Estimates from a network trained on simulations for known or invented materials (not first-principles results)

a B3AlP4(101) slab in I-42m was studied in ML-r2SCAN, where its ionization potential equals 5.33 eV.
Within ML-r2SCAN, the (121) facet of PuF5 (plutonium pentafluoride) in I4/m is found to have an ionization potential of 9.17 eV.
Within ML-r²SCAN+rVV10, the (101) surface of In5As4P in I-4 is found to have an ionization potential of 5.10 eV.
The (110) surface of AgMg2InS4 in Pmn21 was studied in ML-r²SCAN+rVV10, where its ionization potential equals 6.23 eV.
Within ML-r2SCAN, a Mg5Li10Ge5S12O8(101) slab in I-4 is found to have an ionization potential of 5.69 eV.
a Sn11AgO24(110) slab in P2/m was studied in ML-r2SCAN, where its ionization potential equals 7.30 eV.
a Ga4BeAs4Se(11-23) slab in R3m was studied in ML-r2SCAN, where its ionization potential equals 5.29 eV.
an AgRbO(110) slab in I4/mmm was studied in ML-r2SCAN, where its ionization potential equals 3.35 eV.
Within ML-r2SCAN, the (001) surface of RbGd(CO3)2 in C2/c is found to have an ionization potential of 6.19 eV.
an AuAgS(012) slab in P21/m was studied in ML-r²SCAN+rVV10, where its ionization potential equals 5.60 eV.
Within ML-r2SCAN, a LaCs3As2O8(01-11) slab in P-3m1 is found to have an ionization potential of 4.87 eV.
Within ML-r²SCAN+D4, a SnNb4GeS18(001) slab in P2/m is found to have an ionization potential of 5.44 eV.